Formula & Symmetry & System & Functional & Remark & Result \\
\hline
SrSnAs2 & C2/c, #15 & native arsenic interstitial (As_{i}) & ML-HSE06 & further charges may be stable & transition level above valence band (+1/0) 0.60 eV \\
Sc3In3As2S6 & P-1, #2 & - & ML-r2SCAN & - & hole mass 0.59 m_e \\
amorphous Si-Se-Ge (38 at.% Se and 16 at.% Ge, balance Si) & - & - & ML-r2SCAN+rVV10 & a learned potential made the glass & density 3.61 g/cm³ \\
Ba3TeSe2 (10-12) surface & P-3m1, #164 & - & ML-r2SCAN+rVV10 & - & surface energy 0.42 J/m2 \\